However they are worded, all statements below give machine-learned estimates of the named method's results, not calculations or measurements. Some random noise has been added.

Here the segregation energy (dopant energy at the best interface site minus that inside the semiconductor) for Be on a host lattice site at the boundary between Si(001) and a film of ZrGe₂ (remark: an idealized interface) is given by ML-predicted r2SCAN as about -1.53 eV.
The ML-predicted r2SCAN number for the segregation energy (dopant energy at the best interface site minus that inside the semiconductor) of substitutional Bi at the interface of Si(110) with an overlayer of V₃Si (A15) (remark: an idealized interface) is -1.23 eV.
What does ML-predicted r2SCAN give for the minimum segregation energy (interface minus semiconductor interior, at the most favourable site) of one In atom in place of a host Si atom at the interface between Ni₃Ge and Si(001) (remark: an idealized interface)? -1.7 eV.
Entry for ScNi₅ on SiGe(110) with Be occupying one Si site at the interface (remark: an idealized interface): ML-predicted r2SCAN interfacial dopant segregation energy = -1.10 eV.
For an interstitial Mo atom at the interface between Ir and SiGe(110) (remark: an idealized interface), the energy of segregation (dopant at the optimal interface site minus dopant in the semiconductor) expected from ML-predicted r2SCAN is about -2.6 eV.
When vanadium at an interstitial site at the interface that Ge(001) forms with Zn (remark: an idealized interface) is treated with ML-predicted r2SCAN, the segregation energy per dopant atom is -2.3 eV.
The ML-predicted r2SCAN segregation energy per dopant atom for an interstitial Co atom located at the Si(001)/Ta₂Si boundary (remark: an idealized interface) is -2.8 eV.
Question: For one Ag atom in an interstitial position at the interface of ReSi on SiGe(001) (remark: an idealized interface), what is the interface segregation energy in ML-predicted r2SCAN? Answer: -2.10 eV.
The bulk-to-interface segregation energy for the Zr_i defect sitting between the Pd₂Ge film and the SiGe(001) surface (remark: an idealized interface), according to ML-predicted r2SCAN, is about -2.74 eV.
Next is Cr on SiGe(110) with an extra O atom between lattice sites at the interface (remark: an idealized interface), where ML-predicted r2SCAN puts the bulk-to-interface transfer energy (dopant energy at the best interface site minus that in the semiconductor) at -0.74 eV.
Estimated bulk-to-interface transfer energy (dopant energy at the best interface site minus that in the semiconductor) for an interface between SrGe and Si(110) containing one B atom in place of a host Si atom (remark: an idealized interface) (ML-predicted r2SCAN): -0.1 eV.
